Machine-learning estimates, not calculations

{"formula": "4H-silicon carbide", "sg": "P6₃mc", "case": "Ge_{Si}–Zn_{C} pair", "xc": "ML-predicted HSE06 hybrid DFT", "remark": "shallow levels aren't counted", "transition level ε(0/1-) measured from the VBM [eV]": 1.24}
{"formula": "IGZO", "sg": "P2/m", "case": "B_{In}–O_{Ga} pair, ordered alloy", "xc": "ML-HSE06 hybrid DFT", "remark": "shallow levels aren't counted", "transition level ε(3+/2+) measured from the VBM [eV]": 0.11}
{"formula": "argutite (germania)", "case": "C_{O}–Lu_{Ge} pair", "xc": "estimated HSE06 hybrid DFT", "remark": "shallow levels aren't counted", "transition level ε(3+/1+) measured from the VBM [eV]": 1.88}
{"formula": "HfO2", "sg": "Pca21", "case": "Ag on Hf's site next to Zr on Hf's site", "xc": "estimated HSE06 hybrid DFT", "remark": "shallow levels aren't counted", "transition level ε(1+/0) measured from the VBM [eV]": 0.59}
{"formula": "HfZrO4", "sg": "Pc", "case": "interstitial H next to interstitial Li, an ordered alloy", "xc": "ML-HSE06 hybrid DFT", "remark": "shallow levels aren't counted", "transition level ε(0/2-) measured from the VBM [eV]": 5.28}
{"formula": "beta-silicon nitride", "sg": "P6₃/m", "case": "Be_{Si}–Crᵢ pair", "xc": "ML-predicted HSE06 hybrid DFT", "remark": "shallow levels aren't counted", "transition level ε(1-/2-) measured from the VBM [eV]": 5.12}
{"formula": "aluminum nitride", "case": "Ge_{Al}–Mo_{Al} pair", "xc": "estimated HSE06 hybrid DFT", "remark": "shallow levels aren't counted", "transition level ε(2+/1+) measured from the VBM [eV]": 2.85}
{"formula": "α-quartz SiO2", "sg": "P3221", "case": "interstitial C next to interstitial Si", "xc": "ML-HSE06 hybrid DFT", "remark": "shallow levels aren't counted", "transition level ε(1-/2-) measured from the VBM [eV]": 7.24}
{"formula": "silicon", "case": "Al_{Si}–Pd_{Si} pair", "xc": "ML-HSE06 hybrid DFT", "remark": "shallow levels aren't counted", "transition level ε(0/1-) measured from the VBM [eV]": 0.69}